Surrogate-model predictions

Crystal, Functional, Remark, Result
R-3c NaNO3(0001) on Cmc21 Si2N2O(010), surrogate r²SCAN+rVV10, -, work of interfacial separation 1.09 J/m2
C15 YRh2 (100)/cubic scandium arsenide (100), surrogate r²SCAN+rVV10, -, work of interfacial separation 2.57 J/m2
trigonal dititanium oxide (01-11)/cubic lanthanum hexaboride (111), surrogate r²SCAN+rVV10, -, work of interfacial separation 2.15 J/m2
interface between CuAu (101) and TaN-terminated ditantalum nitride (−12−11), surrogate r²SCAN+rVV10, "this method has passed no lab check, and failed one on pairs that react", work of separation (WoS) 3.12 J/m2
rhombohedral lanthanum aluminate (11-20)/cubic cesium bromide (110), surrogate r²SCAN+rVV10, -, work of interfacial separation 0.48 J/m2
orthorhombic Sr3GeO (010)/tetragonal silver pertechnetate (112), surrogate r²SCAN+rVV10, -, work of interfacial separation 1.96 J/m2
β-PbF2 (110)/rhombohedral sodium bifluoride (01-12), surrogate r²SCAN+rVV10, -, work of interfacial separation 0.38 J/m2
interface between lanthanum (111) and dinickel silicide (100), surrogate r²SCAN+rVV10, "this method has passed no lab check, and failed one on pairs that react", work of separation (WoS) 3.19 J/m2
interface between titanium (0001) and corundum-structured gallium oxide (0001), surrogate r²SCAN+rVV10, this method failed a lab check: a work of adhesion's change between two substrates, work of separation (WoS) 3 J/m2
cubic indium arsenide (110)/monoclinic bismuth disulfide (10-1), surrogate r²SCAN+rVV10, -, work of interfacial separation 0.59 J/m2
fcc silver (110)/η′-Cu6Sn5 (100), surrogate r²SCAN+rVV10, -, work of interfacial separation 1.85 J/m2
cubic MgPd (100)/tetragonal Ba2ZnN2 (101), surrogate r²SCAN+rVV10, this method failed a lab check: work of separation, work of interfacial separation 1.14 J/m2
cubic LaPt2 (110)/rock-salt lanthanum bismuthide (100), surrogate r²SCAN+rVV10, -, work of interfacial separation 1.69 J/m2
R-3m B13C2(0001) on Fm-3m ThP(100), surrogate r²SCAN+rVV10, -, work of interfacial separation 2.31 J/m2
α2-Ti3Al (10-10)/titanium disilicide (001) (Fddd), surrogate r²SCAN+rVV10, -, work of interfacial separation 3.99 J/m2
rhombohedral SrSn2As2 (0001)/rutile ruthenium dioxide (110), surrogate r²SCAN+rVV10, -, work of interfacial separation 1.12 J/m2